Calculated results with some random noise added

| formula | symmetry | case | functional | remark | result |
|---|---|---|---|---|---|
| BN (boron nitride) | P63/mmc, #194 | Ti hopping between interstitial positions, hexagonal, +2 charge state, unpaired electrons: 2 | approximate r2SCAN | - | migration barrier (within the (0 0 1) plane) 1.37 eV |
| ZrO2 (zirconium oxide) | P21/c, #14 | Ru hopping between interstitial positions, monoclinic, +1 charge state, unpaired electrons: 1 | approximate r2SCAN | - | migration barrier (within the (1 0 0) plane) 3.06 eV |
| Y2O3 (yttrium(III) oxide) | Ia-3, #206 | Be hopping between interstitial positions, bixbyite, +2 charge state | approximate r2SCAN | - | migration barrier (in all three dimensions) 2.58 eV |
| LaAlO3 (lanthanum aluminum oxide) | R-3c, #167 | F hopping between interstitial positions, rhombohedral, +1 charge state | approximate r2SCAN | r2SCAN's barrier changed by +0.34 eV from the smaller supercell to the larger, so it may not be converged in the cell's size; At the highest saddle the closed shell isn't the lowest electronic state | migration barrier (within the (0 0 1) plane) 3.09 eV |
| Al2O3 (aluminium oxide) | R-3c, #167 | vacancy-mediated S diffusion on the O sublattice, corundum, neutral | approximate r2SCAN | At the highest saddle the closed shell isn't the lowest electronic state | migration barrier (within the (0 0 1) plane) 5.07 eV |
| Sc2O3 | Ia-3 | Fe migration by the interstitial mechanism, bixbyite, charge +3, unpaired electrons: 5 | approximate r2SCAN | - | migration barrier (in all three dimensions) 1.76 eV |
| BAs | F-43m | W migration by the interstitial mechanism, zinc-blende, charge 0 | approximate r2SCAN | In r2SCAN the search met a form with two or more host atoms on other elements' sites, 2.8 eV under the path's top | migration barrier (in all three dimensions) 3.32 eV |
| TiO2 (titania) | P42/mnm, #136 | W hopping between interstitial positions, rutile, +6 charge state | approximate r2SCAN | - | migration barrier (within the (0 0 1) plane) 1.58 eV |
| HfO2 (hafnium dioxide) | P21/c, #14 | He hopping between interstitial positions, monoclinic, neutral | approximate r2SCAN | - | migration barrier (within the (1 0 0) plane) 1.25 eV |
| SnO2 (stannic oxide) | P42/mnm, #136 | B hopping between interstitial positions, rutile, +3 charge state | approximate r2SCAN | - | migration barrier (along [0 0 1]) 1.57 eV |
| InP (indium(III) phosphide) | F-43m, #216 | Ga hopping between interstitial positions, zinc-blende, +1 charge state | approximate r2SCAN | - | migration barrier (in all three dimensions) 0.91 eV |
| ZnS (zinc(II) sulfide) | F-43m, #216 | Ar hopping between interstitial positions, zinc-blende, neutral | approximate HSE06 | The lowest form's or the saddle's largest moves, in the smaller cell and then in HSE06, add up to over 0.8 Å, so HSE06's value is less sure | migration barrier (in all three dimensions) 0.56 eV |
| SiC (carborundum) | P63mc, #186 | Cr hopping between interstitial positions, 4H, +1 charge state, unpaired electrons: 1 | approximate r2SCAN | If the spin changes on the way, to 3 unpaired electrons, the barrier in r2SCAN could be as low as 3.01 eV; If the spin changes on the way, to 3 unpaired electrons, the barrier in HSE06 could be as low as 3.01 eV; If the spin changes on the way, to 5 unpaired electrons, the barrier in r2SCAN in the smaller cell could be as low as 3.12 eV | migration barrier (within the (0 0 1) plane) 3.3 eV |
| CdTe (cadmium(II) telluride) | F-43m, #216 | Br hopping between interstitial positions, zinc-blende, -1 charge state | approximate r2SCAN | - | migration barrier (in all three dimensions) 0.63 eV |
| ZnO | P63mc | Mg migration by the interstitial mechanism, wurtzite, charge +2 | approximate r2SCAN | - | migration barrier (within the (0 0 1) plane) 1.15 eV |
| Ge (germanium) | Fd-3m, #227 | Si hopping between interstitial positions, diamond-cubic, neutral | approximate r2SCAN | - | migration barrier (in all three dimensions) 0.55 eV |
| La2O3 (lanthanum(III) oxide) | P-3m1, #164 | W hopping between interstitial positions, hexagonal, +6 charge state | approximate HSE06 | - | migration barrier (within the (0 0 1) plane) 1.53 eV |
| GeO2 (germanium oxide) | P42/mnm, #136 | He hopping between interstitial positions, rutile, neutral | approximate HSE06 | - | migration barrier (along [0 0 1]) 0.29 eV |
| ZnTe | F-43m | Ti migration by the interstitial mechanism, zinc-blende, charge +2, unpaired electrons: 2 | approximate r2SCAN | - | migration barrier (in all three dimensions) 0.68 eV |
| GaP (gallium(III) phosphide) | F-43m, #216 | vacancy-mediated Y diffusion on the Ga sublattice, zinc-blende, -3 charge state | approximate r2SCAN | - | migration barrier (in all three dimensions) 2.6 eV |
| NiSi2 | Fm-3m | Au migration by the vacancy mechanism, fluorite-type, on Ni's site, paired with a vacancy of Ni | approximate r2SCAN | In r2SCAN the search met a form with two or more host atoms on other elements' sites, 3.1 eV under the path's top | migration barrier (in all three dimensions) 4.09 eV |
| MgO | Fm-3m | H migration by the interstitial mechanism, rock-salt, charge +1 | approximate r2SCAN | - | migration barrier (in all three dimensions) 0.31 eV |
| GaAs | F-43m | Hf migration by the vacancy mechanism, zinc-blende, on Ga's site, paired with a vacancy of Ga, charge -2 | approximate r2SCAN | - | migration barrier (in all three dimensions) 2.03 eV |
| ZrSiO4 | I41/amd | F migration by the interstitial mechanism, zircon-type, charge -1 | approximate r2SCAN | - | migration barrier (along [0 0 1]) 0.21 eV |